Machine-learning estimates, not calculations

NiSb(10-11)/Pd2Si(0001) interface / surrogate r2SCAN+rVV10 / work of separation 2.65 J/m²
Mg(0001) bonded to MgCO3(10−14) (calcite type) / surrogate r2SCAN+rVV10 (remark: this method failed a lab check: a work of adhesion's change between two substrates) / work of separation 0.37 J/m²
R-3m RbHoS2(0001) on Fm-3m Rb2TeCl6(111) / surrogate r2SCAN+rVV10 / work of separation 0.24 J/m²
Pt(111) bonded to ZrSi(210) (FeB type) / surrogate r2SCAN+rVV10 (remark: this method has passed no lab check, and failed one on pairs that react) / work of separation 4.68 J/m²
Y(0001) bonded to TiSi2(010) (C54 structure) / surrogate r2SCAN+rVV10 (remark: this method has passed no lab check, and failed one on pairs that react) / work of separation 3.02 J/m²
Au(100)/NaBr(110) interface / surrogate r2SCAN+rVV10 (remark: this method failed a lab check: work of separation) / work of separation 0.51 J/m²
Im-3m Mo(110) on C2/c Cu6Sn5(110) / surrogate r2SCAN+rVV10 / work of separation 3.32 J/m²
C2/m Nb2Se(100) on I4/mcm Cr5B3(101) / surrogate r2SCAN+rVV10 / work of separation 3.48 J/m²
RuAl(110) on Pb-ended PbTiO3(100) (tetragonal perovskite structure) / surrogate r2SCAN+rVV10 (remark: this method failed a lab check: a work of adhesion's change between two substrates) / work of separation 1.23 J/m²
ErMg(110)/TiNiSn(110) interface / surrogate r2SCAN+rVV10 (remark: this method failed a lab check: work of separation) / work of separation 2.91 J/m²
NbAu2(10-10)/YSF(0001) interface / surrogate r2SCAN+rVV10 (remark: this method failed a lab check: work of separation) / work of separation 1.36 J/m²
Ar(111)/PdS(101) interface / surrogate r2SCAN+rVV10 / work of separation 0.15 J/m²
P-3m1 Ni2In3(10-10) on C2/c ZnSiO3(100) / surrogate r2SCAN+rVV10 (remark: this method failed a lab check: work of separation) / work of separation 1.69 J/m²
AgMg(110) on HfSi2(101) (C49 structure) / surrogate r2SCAN+rVV10 (remark: this method has passed no lab check, and failed one on pairs that react) / work of separation 2.02 J/m²
Cmcm ScGe2(010) on Pm-3m SrTiO3(100) / surrogate r2SCAN+rVV10 (remark: this method failed a lab check: work of separation) / work of separation 2.52 J/m²
Fm-3m PtIn2(110) on Cc Cu2SnS3(010) / surrogate r2SCAN+rVV10 (remark: this method failed a lab check: work of separation) / work of separation 1.19 J/m²
TbHg(110)/Sc4C3(110) interface / surrogate r2SCAN+rVV10 (remark: this method failed a lab check: work of separation) / work of separation 2.52 J/m²
AgScSe2(0001)/Pr2O2S(0001) interface / surrogate r2SCAN+rVV10 / work of separation 0.97 J/m²
CoAl(110) bonded to CoSi(001) (FeSi type) / surrogate r2SCAN+rVV10 (remark: this method has passed no lab check, and failed one on pairs that react) / work of separation 3.6 J/m²
Tl(10-10)/hexagonal CdSe(11-20) interface / surrogate r2SCAN+rVV10 (remark: this method failed a lab check: work of separation) / work of separation 0.42 J/m²
Cu2ZnGeSe4(001)/ilmenite-type CaSnO3(10-14) interface / surrogate r2SCAN+rVV10 / work of separation 0.64 J/m²
Fd-3m HfW2(100) on P4/nmm BiOF(001) / surrogate r2SCAN+rVV10 (remark: this method failed a lab check: work of separation) / work of separation 1.55 J/m²
PtIn2(111)/ThTe(110) interface / surrogate r2SCAN+rVV10 / work of separation 1.56 J/m²
Ba(110) on ZrO2(110) (polar orthorhombic hafnia structure) / surrogate r2SCAN+rVV10 (remark: this method failed a lab check: a work of adhesion's change between two substrates) / work of separation 1.2 J/m²
Pd5B2(100)/hexagonal MoS2(0001) interface / surrogate r2SCAN+rVV10 (remark: this method failed a lab check: work of separation) / work of separation 1.28 J/m²
Cs(100)/AlTi4N3(0001) interface / surrogate r2SCAN+rVV10 / work of separation 1.01 J/m²
Ir2Si(100)/Cu3Ge(001) interface / surrogate r2SCAN+rVV10 / work of separation 3.43 J/m²
Hf3AlN(021)/ZnO(10-10) interface / surrogate r2SCAN+rVV10 (remark: this method failed a lab check: work of separation) / work of separation 2.89 J/m²
P4/mbm Mo3B2(100) on R-3m LiCoO2(10-14) / surrogate r2SCAN+rVV10 (remark: this method failed a lab check: work of separation) / work of separation 2.67 J/m²
CoSi(100)/Rb2PtCl6(100) interface / surrogate r2SCAN+rVV10 (remark: this method failed a lab check: work of separation) / work of separation 0.33 J/m²
P63/mmc PdTe(0001) on C2/m Hf2Te(100) / surrogate r2SCAN+rVV10 / work of separation 1.93 J/m²
Pbcn FeAl3Si2(110) on I4/mmm VNi3(101) / surrogate r2SCAN+rVV10 / work of separation 4.44 J/m²